Rough figures, taken from calculations and perturbed at random

- m-HfO2, Al on Hf's site next to In on Hf's site: approximate HSE06 (remark: the host may rearrange around Al_Hf–In_Hf(+1); a lower state of Al_Hf–In_Hf(+1) may be missing; the host may rearrange around Al_Hf(+1)) charge-conserving binding energy for Al_Hf(+1) + In_Hf(0) → Al_Hf–In_Hf(+1) 1.77 eV